compound  symmetry  case  method  remark  result
Na6C3Cl2  P21/c  temperature: 300  ML-DFT-r2SCAN  -  mean lattice thermal conductivity with one isotope of each element at 300 K by the Boltzmann equation in r2SCAN 1.13 W/(m K)
LaCoSb  Pnma  (101) surface  ML-DFT-r2SCAN  -  work function 2.58 eV
Pb(111)/Mo-terminated SrMoO₃(001) interface  -  -  ML-r2SCAN+rVV10  this method failed a lab check  work of separation 0.96 J/m²
Mo₄Co₂Fe₄V₂C  C2/m  (001) facet  ML-DFT-r2SCAN  -  surface energy 2.77 J/m²
PtWC2  R-3m  (10-14) surface  ML-DFT-r2SCAN  -  surface energy 1.51 J/m²
BiLaWO6  P-31c  neutral O vacancy, O-rich  ML-DFT-r2SCAN  -  formation energy 4.22 eV
amorphous Cu88Pb12 oxide  -  -  ML-r2SCAN+rVV10  a learned potential made the glass  density 6.23 g/cm³
HfO₂/Pb₃Ti interface  -  -  ML-DFT-r2SCAN  a learned potential made the glass; this method failed a lab check  effective work function 3.83 eV